Predictions of a model fitted to DFT for materials that may not exist (not calculations).

compound, space group, system, functional, remark, result
lead tin telluride PbSnTe2, "R3m, rhombohedral", "antimony on the tin site, in the growth environment that most promotes this defect", ML-r²SCAN+rVV10 with HSE06 band edges, further charges may be stable, formation energy (E_F = E_g/2) 0.30 eV
Cd2ZrTiSi2O10, "C2/c, monoclinic", "missing oxygen atom, in the growth environment that most promotes this defect", ML-r²SCAN with HSE06 band edges, further charges may be stable, formation energy (E_F = E_g/2) -0.46 eV
BaHfGe3O9, "P-6c2, hexagonal", "aluminum on the germanium site, in the growth environment that most promotes this defect", ML-r²SCAN with HSE06 band edges, further charges may be stable, formation energy (E_F = E_g/2) 0.67 eV
InBO3, "R-3c, rhombohedral", "palladium on the boron site, in the growth environment that most promotes this defect", ML-r²SCAN with HSE06 band edges, further charges may be stable, formation energy (E_F = E_g/2) 2.60 eV
ZnIn2GeN4, I-42m, W on In's site, "an ML model of the study of a defect (r²SCAN, against HSE06's band edges)", further charges may be stable, ΔH_f of the defect at E_F = E_VBM + E_g/2 in its most favorable growth limit -0.30 eV
iron aluminum telluride FeAl2Te4, "I-4, tetragonal", "tellurium-on-iron antisite, in the growth environment that most promotes this defect", ML-r²SCAN+rVV10 with HSE06 band edges, further charges may be stable, formation energy (E_F = E_g/2) 1.45 eV
Na2ZnGeTe4, "I-4, tetragonal", "missing tellurium atom, in the growth environment that most promotes this defect", ML-r²SCAN+rVV10 with HSE06 band edges, further charges may be stable, formation energy (E_F = E_g/2) 1.58 eV
HgInAsS, "R3m, rhombohedral", "mercury-on-indium antisite, in the growth environment that most promotes this defect", ML-r²SCAN+rVV10 with HSE06 band edges, further charges may be stable, formation energy (E_F = E_g/2) 1.01 eV
hafnium sulfide HfS2, "Fd-3m, cubic", "chromium on the hafnium site, in the growth environment that most promotes this defect", ML-r²SCAN with HSE06 band edges, further charges may be stable, formation energy (E_F = E_g/2) 0.79 eV
SMoO6, Amm2, "interstitial S, in the growth that favours it most", ML-r²SCAN with HSE06 band edges, further charges may be stable, formation energy (E_F = E_g/2) 0.93 eV
rubidium dysprosium sulfide RbDyS2, "R-3m, rhombohedral", "phosphorus on the sulfur site, in the growth environment that most promotes this defect", ML-r²SCAN+rVV10 with HSE06 band edges, further charges may be stable, formation energy (E_F = E_g/2) 1.38 eV
barium zirconium selenide Ba3Zr2Se7, "I4/mmm, tetragonal", "fluorine on the selenium site, in the growth environment that most promotes this defect", ML-r²SCAN+rVV10 with HSE06 band edges, further charges may be stable, formation energy (E_F = E_g/2) -0.40 eV
lanthanum yttrium lutetium oxide La12Y3LuO24, "P-43m, cubic", "native lanthanum interstitial, in the growth environment that most promotes this defect", ML-r²SCAN with HSE06 band edges, further charges may be stable, formation energy (E_F = E_g/2) -1.54 eV
strontium titanium oxide SrTi2O5, "Pnma, orthorhombic", "native oxygen interstitial, in the growth environment that most promotes this defect", ML-r²SCAN with HSE06 band edges, further charges may be stable, formation energy (E_F = E_g/2) 1.94 eV
strontium tungsten oxide Sr3W2O9, "C2/c, monoclinic", "lanthanum on the strontium site, in the growth environment that most promotes this defect", ML-r²SCAN with HSE06 band edges, further charges may be stable, formation energy (E_F = E_g/2) -1.33 eV
LiSrPO4, "P31c, trigonal", interstitial gadolinium, "an ML model of the study of a defect (r²SCAN, against HSE06's band edges)", further charges may be stable, ΔH_f of the defect at E_F = E_VBM + E_g/2 in its most favorable growth limit 3.41 eV
intermetallic Nb2NiRuSn2, "I-42d, tetragonal", "missing tin atom, in the growth environment that most promotes this defect", ML-r²SCAN with HSE06 band edges, further charges may be stable, formation energy (E_F = E_g/2) 4.33 eV
CdZn4Se4S, "Imm2, orthorhombic", "cobalt on the zinc site, in the growth environment that most promotes this defect", ML-r²SCAN with HSE06 band edges, further charges may be stable, formation energy (E_F = E_g/2) 0.13 eV
radium tin oxide RaSnO3, "C2/c, monoclinic", "native radium interstitial, in the growth environment that most promotes this defect", ML-r²SCAN with HSE06 band edges, further charges may be stable, formation energy (E_F = E_g/2) 1.60 eV
Zn24Co16S35O5, "F-43m, cubic", "phosphorus on the sulfur site, in the growth environment that most promotes this defect", ML-r²SCAN with HSE06 band edges, further charges may be stable, formation energy (E_F = E_g/2) 0.99 eV
silver phosphide Ag2P3, "C2/m, monoclinic", "arsenic on the phosphorus site, in the growth environment that most promotes this defect", ML-r²SCAN with HSE06 band edges, further charges may be stable, formation energy (E_F = E_g/2) 0.04 eV
Ca16NiS15, Im-3m, "Ni vacancy, in the growth that favours it most", ML-r²SCAN+rVV10 with HSE06 band edges, further charges may be stable, formation energy (E_F = E_g/2) 0.43 eV
strontium manganese arsenide SrMn2As2, "I4/mmm, tetragonal", "native strontium interstitial, in the growth environment that most promotes this defect", ML-r²SCAN+rVV10 with HSE06 band edges, further charges may be stable, formation energy (E_F = E_g/2) 2.94 eV
AgInTeSe, Cc, "C on Se's site, in the growth that favours it most", ML-r²SCAN+rVV10 with HSE06 band edges, further charges may be stable, formation energy (E_F = E_g/2) 4.30 eV
Rb2Si2O5, C2/c, "N on O's site, in the growth that favours it most", ML-r²SCAN with HSE06 band edges, further charges may be stable, formation energy (E_F = E_g/2) 1.70 eV
Li2Ga2Te3Se, C2, "interstitial H, in the growth that favours it most", ML-r²SCAN+rVV10 with HSE06 band edges, further charges may be stable, formation energy (E_F = E_g/2) 1.86 eV
B, "Pnnm, orthorhombic", "interstitial hydrogen, in the growth environment that most promotes this defect", ML-r²SCAN with HSE06 band edges, further charges may be stable, formation energy (E_F = E_g/2) 1.78 eV
Mg8Hg4Zn4SeS15, "Cm, monoclinic", "zinc-on-magnesium antisite, in the growth environment that most promotes this defect", ML-r²SCAN with HSE06 band edges, further charges may be stable, formation energy (E_F = E_g/2) -0.08 eV
NaPt2SeS2, "R-3m, rhombohedral", "missing sulfur atom, in the growth environment that most promotes this defect", ML-r²SCAN+rVV10 with HSE06 band edges, further charges may be stable, formation energy (E_F = E_g/2) 1.85 eV
magnesium nickel oxide Mg6NiO8, "Fm-3m, cubic", sodium on the magnesium site, "an ML model of the study of a defect (r²SCAN, against HSE06's band edges, with one trapped carrier's self-interaction removed)", further charges may be stable, ΔH_f of the defect at E_F = E_VBM + E_g/2 in its most favorable growth limit 1.72 eV
calcium hafnium oxide Ca6HfO8, "Fm-3m, cubic", lithium on the hafnium site, "an ML model of the study of a defect (r²SCAN, against HSE06's band edges, with one trapped carrier's self-interaction removed)", further charges may be stable, ΔH_f of the defect at E_F = E_VBM + E_g/2 in its most favorable growth limit 1.58 eV
Bi12PbO20, I23, "Tl on Pb's site, in the growth that favours it most", ML-r²SCAN with HSE06 band edges, further charges may be stable, formation energy (E_F = E_g/2) 0.31 eV